Approximate values from a learned model for possibly hypothetical materials (not first-principles results):

We ran ML-r2SCAN+rVV10 on Ti(0001) on WO2(111) (tugarinovite structure) (remark: this method failed a lab check) and found that its W_adh (upper limit 2 × metal surface energy) is 3.8 J/m^2.

When the interface between Tl(0001) and NbN(001) is calculated with ML-r2SCAN+rVV10 (remark: this method failed a lab check), the W_adh (upper limit 2 × metal surface energy) is 0.9 J/m^2.

When In(101) on Al2O3(100) (β-gallia structure) is calculated with ML-r2SCAN+rVV10 (remark: this method failed a lab check), the W_adh (upper limit 2 × metal surface energy) is 0.36 J/m^2.

We ran ML-r2SCAN+rVV10 on Al(001) on Sr-ended SrZrO3(101) (orthorhombic perovskite structure) (remark: this method failed a lab check) and found that its W_adh (upper limit 2 × metal surface energy) is 1.1 J/m^2.

When the interface between Fe(110) and Pt₂Si(112) is calculated with ML-r2SCAN+rVV10 (remark: this method failed a lab check), the W_adh (upper limit 2 × metal surface energy) is 4.1 J/m^2.

We ran ML-r2SCAN+rVV10 on the interface between Al₃Sc(111) and NiGe(111) (remark: this method failed a lab check) and found that its W_adh (upper limit 2 × metal surface energy) is 2.4 J/m^2.

When the interface between Ag(001) and ReB₂(10−10) is calculated with ML-r2SCAN+rVV10 (remark: this method failed a lab check), the W_adh (upper limit 2 × metal surface energy) is 2.6 J/m^2.

When the interface between Be(0001) and Ga-ended Ti₂GaC(0001) is calculated with ML-r2SCAN+rVV10 (remark: this method failed a lab check), the W_adh (upper limit 2 × metal surface energy) is 2.5 J/m^2.

When the interface between Au(001) and B-ended ScB₂(0001) is calculated with ML-r2SCAN+rVV10 (remark: this method failed a lab check), the W_adh (upper limit 2 × metal surface energy) is 2.8 J/m^2.

When Cu(111) on TiSi2(111) (C49 structure) is calculated with ML-r2SCAN+rVV10 (remark: this method failed a lab check), the W_adh (upper limit 2 × metal surface energy) is 2.7 J/m^2.

When the interface between Mo(110) and VB(111) is calculated with ML-r2SCAN+rVV10 (remark: this method failed a lab check), the W_adh (upper limit 2 × metal surface energy) is 5 J/m^2.

When the interface between TiAl(101) and Ta-ended Ta₂B(001) is calculated with ML-r2SCAN+rVV10 (remark: this method failed a lab check), the W_adh (upper limit 2 × metal surface energy) is 4.2 J/m^2.